- Al3CsO5 in #14: ML-r²SCAN+rVV10 formation energy -3.1 eV/atom
- Ga19S18 in #164: ML-r²SCAN+rVV10 formation energy -0.7 eV/atom
- FeZn2Ti9 in #123: ML-r²SCAN formation energy -0.1 eV/atom
- La4IrSi in P21/m: ML-r²SCAN formation energy -0.6 eV/atom